Estimates for ideal, clean interfaces

I4/mmm TiAl3(001) on I4/mmm Rb2HgO2(001); ML-predicted r2SCAN+rVV10 (remark: this method failed a lab check: work of separation); work of separation (WoS) 0.46 J/m2
SrNiF$_6$(11$\bar{2}$0) [R$\bar{3}$m]/SrS(100) [Fm$\bar{3}$m] interface; ML-predicted r2SCAN+rVV10; work of separation (WoS) 1.06 J/m2
NiSb$_2$(110) [Pnnm]/NaTmS$_2$(10$\bar{1}$4) [R$\bar{3}$m] interface; ML-predicted r2SCAN+rVV10 (remark: this method failed a lab check: work of separation); work of separation (WoS) 1.07 J/m2
CaIr$_2$P$_2$(0001) [P3$_2$21]/WSe$_2$(0001) [P6$_3$/mmc] interface; ML-predicted r2SCAN+rVV10; work of separation (WoS) 0.57 J/m2
Fd-3m LaMg2(111) on Fd-3m ZrW2(111); ML-predicted r2SCAN+rVV10; work of separation (WoS) 3.49 J/m2
LaNbO$_4$(110) [C2/c]/InSe(0001) [P$\bar{6}$m2] interface; ML-predicted r2SCAN+rVV10; work of separation (WoS) 0.33 J/m2
PtTe(0001) [R$\bar{3}$m]/Na$_2$Se(110) [Fm$\bar{3}$m] interface; ML-predicted r2SCAN+rVV10 (remark: this method failed a lab check: work of separation); work of separation (WoS) 0.39 J/m2
Mg(0001) on CaF2(110) (fluorite structure); ML-predicted r2SCAN+rVV10 (remark: this method failed a lab check: a work of adhesion's change between two substrates); interfacial cleavage energy 0.46 J/m2
P-3m1 Co2AlSi2(0001) on Fd-3m MgCu2(100); ML-predicted r2SCAN+rVV10; work of separation (WoS) 2.69 J/m2
C(0001) [P6$_3$/mmc]/TaMoN(001) [P4/nmm] interface; ML-predicted r2SCAN+rVV10; work of separation (WoS) 0.64 J/m2
Pt3Sn(111) on B-ended MoB2(0001) (rhombohedral MoB2 structure); ML-predicted r2SCAN+rVV10 (remark: this method has passed no lab check, and failed one on pairs that react); interfacial cleavage energy 2.65 J/m2
ThO$_2$(111) [Fm$\bar{3}$m]/SrMg$_2$As$_2$(10$\bar{1}$1) [P$\bar{3}$m1] interface; ML-predicted r2SCAN+rVV10; work of separation (WoS) 0.66 J/m2